Predictions of a model fitted to DFT for known or invented materials

When SrZnNi₂ (P2₁2₁2) is calculated with ML-DFT-r2SCAN, the formation energy is -0.13 eV/atom.
We ran ML-DFT-r2SCAN on PdSc₂O₄ (Cmce) and found that its formation energy is -2.79 eV/atom.
When RuAl₂Sn₄ (P2/m) is calculated with ML-DFT-r2SCAN, the room-temperature resistivity is 41.1 micro-ohm cm.
We ran ML-r2SCAN+rVV10 on Sr₂ScInS₅ (Cmc2₁) (remark: without LO-TO splitting) and found that its top zone-centre optical mode is 383 cm⁻¹.
When AgMgInS₃ (Cmm2) is calculated with ML-r2SCAN and r2SCAN+rVV10, the ε∞ is 5.25.
We ran ML-DFT-r2SCAN on the SiGe(001)–ZrGa₂ interface and found that its interfacial energy γ is 0.84 J/m².
When Au₃Ga(NO₂)₄(NO₃)₁₆(110) (P1̄) is calculated with ML-r2SCAN+rVV10, the surface formation energy is 0.22 J/m².
We ran ML-DFT-HSE06 on KSrI₂F (P4/nmm) and found that its estimated E_gap is 4.75 eV.